ML estimates:

We ran ML-r2SCAN+rVV10 on LiAgSr2Cl6 [R3] and found that its hole eff. mass is 8.1 m_0.